Machine-learning estimates for known or invented materials

ML-r²SCAN predicts that NbFeZn (Imma) has an imaginary dielectric function ε_2 (interband only) at 1.25 eV of 36.7. ML-r²SCAN gives Ag₆GaZn (Amm2) an imaginary dielectric function ε_2 (interband only) at 1.25 eV of 23.2. ML-r²SCAN predicts that Ca₄Zr₃W₄C₈ (C2/m) has an imaginary dielectric function ε_2 (interband only) at 1.25 eV of 16.7. ML-r²SCAN predicts that YAl₂ (P6/mmm) has an imaginary dielectric function ε_2 (interband only) at 1.25 eV of 16.7. ML-r²SCAN gives Ce₄TiSi₃ (I4/mcm) an imaginary dielectric function ε_2 (interband only) at 1.25 eV of 25.7. ML-r²SCAN predicts that In2Sn15Ir3O10 (C2/m) has an imaginary dielectric function ε_2 (interband only) at 1.25 eV of 7.9. ML-r²SCAN predicts that Y₂Ti₂In₄Ga₄Co (Pmm2) has an imaginary dielectric function ε_2 (interband only) at 1.25 eV of 31.2. ML-r²SCAN predicts that ScAgSn₂ (Pnma) has an imaginary dielectric function ε_2 (interband only) at 1.25 eV of 38.6.